ML estimates for possibly hypothetical materials (not first-principles results).

compound  functional  remark  Young's modulus [GPa]
melt-quenched amorphous GeAsSe (atomic ratio Ge:As:Se = 5:60:35)  ML-r²SCAN+rVV10  a learned potential made the glass  19.4
a-ZrCuB (atomic ratio Zr:Cu:B = 70:17:13)  ML-DFT (r2SCAN)  a learned potential made the glass; the modulus is about 15% above a fully relaxed glass's  79
melt-quenched amorphous GaSnInSe (atomic ratio Ga:Sn:In:Se = 29:13:9:49)  ML-r²SCAN+rVV10  a learned potential made the glass  38.8
a-FeLaB (atomic ratio Fe:La:B = 77:9:14)  ML-DFT (r2SCAN)  a learned potential made the glass; the modulus is about 15% above a fully relaxed glass's  110
melt-quenched amorphous Si26.6Y4.4Ge3.1O65.9  ML-r²SCAN+rVV10  a learned potential made the glass  66
amorphous Al55Mg45 oxynitride with 47% N  ML-r²SCAN+rVV10  a learned potential made the glass  160
melt-quenched amorphous W21.7Hf4.4O73.9  ML-r²SCAN+rVV10  a learned potential made the glass  42.4
melt-quenched amorphous SiC2.818N0.727 (2.835 g/cc)  ML-r²SCAN+rVV10  a learned potential made the glass  302
a-Mo48Al27Fe16W9  ML-DFT (r2SCAN)  a learned potential made the glass; the modulus is about 15% above a fully relaxed glass's  162
melt-quenched amorphous Al23.3Ta9.1La4O63.6  ML-r²SCAN+rVV10  a learned potential made the glass  122
melt-quenched amorphous Si14.3Ti14.3Zr4.7O66.7  ML-r²SCAN+rVV10  a learned potential made the glass  83
melt-quenched amorphous ZrAsN (atomic ratio Zr:As:N = 55:16:29)  ML-DFT (r2SCAN)  a learned potential made the glass; the modulus is about 15% above a fully relaxed glass's  145
melt-quenched amorphous TiAsTe (atomic ratio Ti:As:Te = 19:48:33)  ML-r²SCAN+rVV10  a learned potential made the glass  30.6
melt-quenched amorphous WBN (atomic ratio W:B:N = 34:41:25)  ML-DFT (r2SCAN)  a learned potential made the glass; the modulus is about 15% above a fully relaxed glass's  244
melt-quenched amorphous Zn22.1Sn13.7Ga5.8O58.3  ML-r²SCAN+rVV10  a learned potential made the glass  112
melt-quenched amorphous Hf16.2Al13.5Mg8.9O61.5  ML-r²SCAN+rVV10  a learned potential made the glass  146
a-Nb4Sb  ML-r²SCAN+rVV10  a learned potential made the glass  118
amorphous In45Hf33Zr22 oxide  ML-r²SCAN+rVV10  a learned potential made the glass  124
amorphous Sn48In39Ga13 oxide  ML-r²SCAN+rVV10  a learned potential made the glass  120
melt-quenched amorphous In16.1Zn15.7Sn9.5O58.8  ML-r²SCAN+rVV10  a learned potential made the glass  109
melt-quenched amorphous Hf24.6Si13.8O30.8N30.8  ML-r²SCAN+rVV10  a learned potential made the glass  156
amorphous Ba68La32 oxide  ML-r²SCAN+rVV10  a learned potential made the glass  43.2
amorphous Te62Ni28Ta10 oxide  ML-r²SCAN+rVV10  a learned potential made the glass  55
melt-quenched amorphous SiN:H (68 at.% Si, 12 at.% N and 20 at.% H, 2.417 g/cc)  ML-r²SCAN+rVV10  a learned potential made the glass  116